Machine-learning estimates, not calculations

| crystal | method | ideal work of separation (W_sep) [J m⁻²] |
|---|---|---|
| SrCaSi(100) (Pnma)/Mg₂SiO₄(100) (Pnma) | surrogate r²SCAN+rVV10 | 1.4 |